Estimates from a network trained on simulations

NaPt2Al [Cmcm], (001) surface | ML-r2SCAN+rVV10 | surface energy: 1.2 J/m²
Mg3Ti2O7 [Cmcm], (100) surface | ML-r2SCAN meta-GGA | surface energy: 1.2 J/m²
Hf2Cu on α-Ga2O3 (0001) | ML-r2SCAN meta-GGA | interface energy: -4.4 J/m²
CaC2MoO6 [P21/c] | ML-r2SCAN+U and HSE06 | static dielectric constant: 8
MoO3 [P21/c], neutral Mo vacancy, Mo-rich | ML-r2SCAN meta-GGA | formation energy: 11.9 eV
Zn2GeS4 [Pmn21] | ML-r2SCAN+rVV10 | mean linear thermal expansion at 300 K: 9 ppm/K
a-Zn₃₄.₁Mg₉.₈Ga₄.₉O₅₁.₂ | ML-r2SCAN+rVV10 (remark: a learned potential made the glass) | Young's modulus: 95 GPa
Sb [R-3m], dilute Sn solute | ML-r2SCAN+rVV10 | heat of solution from its element: 0.1 eV